Within ML-r²SCAN, amorphous SiO2/HfO2 with a mixed-oxide dipole layer (50% Nb, 50% Sr) (remark: a learned potential made the glass; this method failed a lab check; the HfO2 is largely crystalline) is found to have a ΔVT of -0.678 V.